compound, symmetry, method, Poisson ratio
SrLa2Au2Zn2, #166, ML-r2SCAN, 0.363
Y2Cu2HgTe2AsSe5, Cm, ML-r²SCAN+rVV10, 0.337
rubidium tetrafluoroborate (RbBF4), #62, ML-r2SCAN, 0.329
Mn12H12Cl4CuN2, #2, ML-r²SCAN+rVV10, 0.309
Ba2Hg3Cu7O14, #12, ML-r2SCAN, 0.362
TaFeAu4, C2/m, ML-r2SCAN, 0.382
ScTaRhV, #99, ML-r2SCAN, 0.327
Ti3Al4C6, R-3m, ML-r2SCAN, 0.219
Sr2MgAsO6, #11, ML-r²SCAN+U, 0.288
Mn4H4N4Cl2, #14, ML-r²SCAN+rVV10, 0.302
Rb7NaAg8Se8, #15, ML-r²SCAN+rVV10, 0.310
TiRuCuIn, #216, ML-r2SCAN, 0.378